# Values estimated by a neural network for real and hypothetical materials

According to ML-r²SCAN, the (010) surface of Ag2InAlTe4 [Pmn21] has an E$_{vac}$ − E$_{VBM}$ of 5.12 eV. At the ML-r²SCAN level, an isolated Mn solute atom in Al (aluminum) [P6$_3$/mmc, #194] shows a heat of solution with respect to the pure elemental solute of -0.52 eV.